Approximate values from a learned model for known or invented materials (not first-principles results).

When amorphous Ge32Sb4Te64 is calculated with an ML model of a learned potential, the density ρ is 5.46 g/cm³. When the (132) surface of La2ErCu3Si2Pd4 (Imm2) is calculated with an ML model of the study of adsorption in HSE06 (starting from r2SCAN's structures), the ΔE_Cl* (HSE06) is -2.27 eV. We ran ML-r2SCAN with HSE06's shift on amorphous B37Y33Mo30 oxynitride with 27% N (remark: a learned potential made the glass; this method failed a lab check) and found that its estimated optical gap E_opt from Tauc extrapolation is 3.53 eV. We ran ML-r2SCAN+rVV10 on glassy Ti0.63La0.23Nb0.14O1.96 (remark: a learned potential made the glass) and found that its energy of formation is -3.39 eV atom⁻¹. When the β-Al0.5In0.25Ga1.25O3/β-Al0.75In0.25GaO3 interface on a (010) β-Ga2O3 substrate is calculated with an ML model of a dielectric-dependent hybrid with spin–orbit coupling (remark: this method failed a lab check), the conduction band lineup (second layer measured from the first layer) is 0.29 eV. When amorphous Si0.8Er0.2O1.63N0.18 on GaN is calculated with ML-r2SCAN with hybrid band edges (remark: a learned potential made the glass; this method failed a lab check; 4f levels left out), the electron injection barrier is 3.36 eV. When CsKAgNbS4 (C2/c) is calculated with ML-r2SCAN, the electron effective mass m* is 3.7 m0. We ran ML-HSE06 on C6H12PN3 (R3m) and found that its estimated VBM–CBM gap is 4.96 eV.